ML-r2SCAN meta-GGA gives a neutral N vacancy in BeGeN2 (space group I-42d) (N-rich) a change of net moment of 1.00 μB. ML-r2SCAN meta-GGA gives a neutral B monovacancy (V(B)) in Mg3(BO3)P (space group P6_3/mmc, No. 194) (B-rich conditions) a change of net moment of 1.07 μB. ML-r2SCAN meta-GGA predicts that a neutral Ga monovacancy (V(Ga)) in GaBi4SbO9 (space group Fmm2, No. 42) (Ga-rich conditions) has a change of net moment of 1.05 μB. ML-r2SCAN meta-GGA gives a neutral Hf monovacancy (V(Hf)) in SrHfF6 (space group P2_1/c, No. 14) (Hf-rich conditions) a change of net moment of 0.92 μB. ML-r2SCAN+rVV10 gives a neutral O monovacancy (V(O)) in orthorhombic inverse perovskite Ca3GeO (space group Pnma, No. 62) (O-rich conditions) a change of net moment of 0.01 μB. ML-r2SCAN meta-GGA gives a neutral Te monovacancy (V(Te)) in Na5InTe (space group P4/mmm, No. 123) (Te-rich conditions) a change of net moment of 0.00 μB. ML-r2SCAN+rVV10 gives a neutral Sn monovacancy (V(Sn)) in Cu2CdSnS4 (space group I-42m, No. 121) (Sn-rich conditions) a change of net moment of 0.01 μB. ML-r2SCAN meta-GGA predicts that a neutral Au vacancy in Pd2TiAu (space group Fm-3m) (Au-rich) has a change of net moment of 0.01 μB. ML-r2SCAN meta-GGA gives a neutral Sn monovacancy (V(Sn)) in Ru2ZrSn (space group P6_3/mmc, No. 194) (Sn-rich conditions) a change of net moment of -0.01 μB. ML-r2SCAN meta-GGA gives a neutral K monovacancy (V(K)) in KGd2H2Se2 (space group P6_3/mmc, No. 194) (K-rich conditions) a change of net moment of -0.87 μB. ML-r2SCAN meta-GGA predicts that a neutral O monovacancy (V(O)) in MnSeO3 (space group Pnma, No. 62) (O-rich conditions) has a change of net moment of 0.00 μB. ML-r2SCAN meta-GGA predicts that a neutral O monovacancy (V(O)) in Sr2FeAlO5 (space group Ima2, No. 46) (O-rich conditions) has a change of net moment of 0.00 μB. ML-r2SCAN+U gives a neutral Mn monovacancy (V(Mn)) in Ba2MnWO6 (space group Fm-3m, No. 225) (Mn-rich conditions) a change of net moment of 3.96 μB. ML-r2SCAN meta-GGA predicts that a neutral O vacancy in SnTa2O6 (space group C2/c) (O-rich) has a change of net moment of 0.00 μB. ML-r2SCAN meta-GGA predicts that a neutral I monovacancy (V(I)) in BaAlI5 (space group P2_12_12_1, No. 19) (I-rich conditions) has a change of net moment of 1.00 μB. ML-r2SCAN meta-GGA predicts that a neutral Ru vacancy in RuSbS (space group P21/c) (Ru-rich) has a change of net moment of 0.01 μB.